Estimates from a network trained on simulations for known or invented materials

barytocalcite Ba₀.₅Ca₀.₅CO₃, fluorine incorporated on the oxygen sublattice (F_O) / ML-r²SCAN with HSE06 band edges (remark: further charges may be stable) / transition level above valence band (+1/0): 3.38 eV
CaAgScS3 (P21/m), V on Sc's site / ML-r²SCAN with HSE06 band edges (remark: further charges may be stable) / transition level above valence band (+1/0): 0.15 eV
Nd2(SO4)3 (P21/c), N on O's site / ML-r²SCAN with HSE06 band edges (remark: further charges may be stable; 4f levels left out) / transition level above valence band (+1/0): 1.56 eV
hexagonal Ge₃N₄ (P6₃/m), oxygen incorporated on the nitrogen sublattice (O_N) / ML-HSE06 (remark: further charges may be stable) / transition level above valence band (+1/0): 3.26 eV
orthorhombic Hg₂MgSe₃ (Imm2), aluminum incorporated on the magnesium sublattice (Al_Mg) / ML-r²SCAN+rVV10 with HSE06 band edges (remark: further charges may be stable) / transition level above valence band (+1/0): 0.96 eV
perovskite CrMn₂SbO₆, oxygen monovacancy (V_O) / ML-HSE06 (remark: further charges may be stable) / transition level above valence band (+1/0): 1.50 eV
Cu2TiSe3 (C2/m), As on Se's site / ML-r²SCAN with HSE06 band edges (remark: further charges may be stable) / transition level above valence band (+1/0): 0.01 eV
monoclinic K₂CO₃ (C2/c), sodium incorporated on the potassium sublattice (Na_K) / ML-r²SCAN with HSE06 band edges (remark: further charges may be stable) / transition level above valence band (+1/0): 1.04 eV
Nd2Ti2O5Se2 (I4/mmm), Se vacancy / ML-r²SCAN with HSE06 band edges (remark: further charges may be stable; 4f levels left out) / transition level above valence band (+1/0): 1.51 eV
orthorhombic ZnSr₂O₃ (Pnma), platinum incorporated on the zinc sublattice (Pt_Zn) / ML-r²SCAN with HSE06 band edges (remark: further charges may be stable) / transition level above valence band (+1/0): 2.12 eV
BeCN2 (I-4m2), Al on Be's site / ML-HSE06 (remark: further charges may be stable) / transition level above valence band (+1/0): 3.18 eV
cubic FrLa₆Sb₈At₂Au₆ (I-43d), tellurium incorporated on the antimony sublattice (Te_Sb) / ML-r²SCAN+rVV10 with HSE06 band edges (remark: further charges may be stable) / transition level above valence band (+1/0): 0.82 eV
rhombohedral SnMgH₆ (R-3), interstitial hydrogen (Hᵢ) / ML-r²SCAN with HSE06 band edges (remark: further charges may be stable) / transition level above valence band (+1/0): 2.69 eV
hexagonal ordered W₀.₅Mo₀.₅Se₂ (P-6m2), antimony incorporated on the molybdenum sublattice (Sb_Mo) / ML-DD-RSH-CAM (remark: further charges may be stable) / transition level above valence band (+1/0): 0.26 eV
Li2CaGeO4 (I-42m), N on O's site / ML-r²SCAN with HSE06 band edges (remark: further charges may be stable) / transition level above valence band (+1/0): 1.46 eV
MgSiP2 (I-42d), Si vacancy / ML-r²SCAN with HSE06 band edges (remark: further charges may be stable) / transition level above valence band (+1/0): 0.96 eV